Estimates, from a fitted model

Columns: ML-estimated melting point [kelvins]; ML-estimated Young's modulus [GPa]; ML-estimated shear modulus [GPa]; ML-estimated thermal conductivity [W/(m K)]
Li2La4Mo: 807 31.1 11.9 1.03
CBr3: 274 12.4 4.86 1.53
Cr3.52Fe0.48: 1815 283 111 11.7
GdS0.8056Se0.2014O0.015: 2460 113 46.2 12.9
AlTlS2: 1148 40.5 16.3 1.05
NaCaAs: 1462 64 27.7 2.60
NdLiC2: 1773 114 46.8 10.0
LiTiBr6: 538 22.7 9.0 0.75